ScPdAl [P63mc], (10-12) surface | an ML model of the study of adsorption in HSE06 (starting from r2SCAN+rVV10's structures) | Ead of S using HSE06 -2.87 eV
Y₁₃HfSi₇Se₇(120) slab [P1̄] | ML-RPBE | RPBE adsorption energy of H₂O -0.51 eV
Ag₂GeS₃(010) slab [Pnnm] | ML-r2SCAN | DFT-r2SCAN COOH adsorption energy 0.19 eV
LaVO4 [Cmcm], (023) surface | an ML model of the study of adsorption in HSE06 (starting from r2SCAN+rVV10's structures) | adsorption energy E_ads of CO calculated with the HSE06 hybrid functional -0.16 eV